Surrogate-model predictions

Q: What does ML-HSE06 give for Na on Al's site next to interstitial Na in α-Al2O3 (remark: shallow levels aren't counted)?
A: The E(0/-1) − E_VBM is 1.16 eV.

Task: estimate the surrogate HSE06 result for Al occupying one Si site next to the P-on-O substitution in hafnon, HfSiO4 (remark: shallow levels aren't counted).
Answer: transition level above valence band (+6/+4) 0.74 eV